Machine-learning estimates, not calculations

Q: What does ML-r2SCAN+rVV10 give for F-43m AlAs(110) on P4mm BaTiO3(100)?
A: The ideal work of separation is 1.04 J m-2.

Q: What does ML-r2SCAN+rVV10 give for α-B6O(10-11) on a cubic CaSe(100) substrate?
A: The ideal work of separation is 1.5 J m-2.

Q: What does ML-r2SCAN+rVV10 give for hexagonal Pt2Si3(0001) on a tetragonal Ta3B2(110) substrate?
A: The ideal work of separation is 4.28 J m-2.

Task: estimate the ML-r2SCAN+rVV10 result for Pmmn Ag3Sn(001) on P-6m2 LiPd(10-11).
Answer: ideal work of separation 2.11 J m-2

Q: What does ML-r2SCAN+rVV10 give for cubic PbTe(110) on an antifluorite Mg2Si(110) substrate?
A: The ideal work of separation is 1.14 J m-2.

Q: What does ML-r2SCAN+rVV10 give for cubic GaP(110) on a tetragonal MgF2(110) substrate?
A: The ideal work of separation is 0.38 J m-2.

Task: estimate the ML-r2SCAN+rVV10 result for tetragonal V3B2(201) on an orthorhombic BaZnF4(010) substrate (remark: this method failed a lab check: work of separation).
Answer: ideal work of separation 0.91 J m-2

Task: estimate the ML-r2SCAN+rVV10 result for rhombohedral AlF3(01-12) on a monoclinic HfS3(001) substrate.
Answer: ideal work of separation 0.18 J m-2

Task: estimate the ML-r2SCAN+rVV10 result for cubic Li3Sb(111) on a tetragonal Ga2Te5(100) substrate.
Answer: ideal work of separation 0.54 J m-2

Task: estimate the ML-r2SCAN+rVV10 result for hexagonal MoC(10-10) on a monoclinic As2Te3(100) substrate (remark: this method failed a lab check: work of separation).
Answer: ideal work of separation 0.72 J m-2

Task: estimate the ML-r2SCAN+rVV10 result for Ta(110) on Y-terminated YB2(0001) (remark: this method has passed no lab check, and failed one on pairs that react).
Answer: ideal work of separation 2.85 J m-2

Q: What does ML-r2SCAN+rVV10 give for Pm-3m TiRe(110) on P42/mnm SnO2(100) (remark: this method failed a lab check: work of separation)?
A: The ideal work of separation is 3.96 J m-2.